Calculated results with some random noise added

HfO2 [Pca21], C on O's site next to Si on Hf's site by approximate HSE06 hybrid DFT (remark: the host may rearrange around C_O–Si_Hf(+6); C_O–Si_Hf(+6) may not be converged; the host may rearrange around C_O(+6); C_O(+6) may not be converged) -> binding energy E_b for Fermi level at the host's own trapped hole's level (positive means attraction) 1.76 eV